Surrogate-model predictions for possibly hypothetical materials (not first-principles results).

When La2RhIn (Cmcm, orthorhombic) is calculated with ML-r²SCAN, the DOS at EF is 0.674 per eV per atom. When Au14VTi (P4/mmm, tetragonal) is calculated with ML-r²SCAN, the DOS at EF is 0.436 per eV per atom.